Surrogate-model predictions

{"compound": "film of LaS(100) [Fm-3m] on YB6(111) [Pm-3m]", "method": "ML-predicted r2SCAN+rVV10", "W_sep [J m-2]": 1.14}
{"compound": "Pm-3m TiRe(110) on P42/mnm MgF2(110)", "method": "ML-predicted r2SCAN+rVV10", "remark": "this method failed a lab check: work of separation", "W_sep [J m-2]": 0.8}
{"compound": "P63/mmc NiAs(10-11) on Pnma ZrGe(001)", "method": "ML-predicted r2SCAN+rVV10", "W_sep [J m-2]": 2.63}
{"compound": "Pbam PbZrO3(001) on Pm-3m RbGeI3(100)", "method": "ML-predicted r2SCAN+rVV10", "W_sep [J m-2]": 0.6}
{"compound": "film of CrB4(100) [Pnnm] on MnPd(001) [P4/mmm]", "method": "ML-predicted r2SCAN+rVV10", "W_sep [J m-2]": 5.36}
{"compound": "Pm-3m Ni3Ge(111) on P-62m TaN(10-10)", "method": "ML-predicted r2SCAN+rVV10", "W_sep [J m-2]": 3.75}
{"compound": "film of Ta2C(01-11) [P-3m1] on InTe(100) [Fm-3m]", "method": "ML-predicted r2SCAN+rVV10", "W_sep [J m-2]": 1.87}
{"compound": "F-43m GaAs(111)B on Fm-3m CaF2(111)", "method": "ML-predicted r2SCAN+rVV10", "W_sep [J m-2]": 0.42}